# Values estimated by a neural network for real and hypothetical materials

| crystal | symmetry | case | method | formation energy [eV] |
|---|---|---|---|---|
| N2SrZr | I-4, no. 82 | neutral N vacancy defect, N-rich regime | ML-DFT-r2SCAN | 3.85 |
| CsF2O2P | Pnma, no. 62 | neutral P vacancy defect, P-rich regime | ML-DFT-r2SCAN | 11.13 |
| Mg4Mn2Al6ZnCu2 | P-3m1 | neutral Cu vacancy, Cu-rich | ML-DFT-r2SCAN | 0.98 |
| Sr4Ti4O13 | F-43m | neutral O vacancy, O-rich | ML-r2SCAN+rVV10 | -0.23 |
| Nb2Ni6Y3 | Im-3m, no. 229 | neutral Ni vacancy defect, Ni-rich regime | ML-DFT-r2SCAN | 1.66 |
| In4Pd2SrY | P-3m1, no. 164 | neutral Y vacancy defect, Y-rich regime | ML-DFT-r2SCAN | 2.71 |
| AlCoRuSi | P4mm, no. 99 | neutral Al vacancy defect, Al-rich regime | ML-DFT-r2SCAN | 2.15 |
| AsCsS3 | P-1, no. 2 | neutral As vacancy defect, As-rich regime | ML-r2SCAN+rVV10 | 1.45 |
| Mg3Hf5N8 | R-3m | neutral N vacancy, N-rich | ML-DFT-r2SCAN | 4.32 |
| CaAgFe | C2/m | neutral Ca vacancy, Ca-rich | ML-DFT-r2SCAN | 2.12 |
| Fr3KTi6Sb8 | I212121 | neutral Sb vacancy, Sb-rich | ML-DFT-r2SCAN | 2.74 |
| Al2TaSbO8 | Imm2 | neutral Al vacancy, Al-rich | ML-DFT-r2SCAN | 12.83 |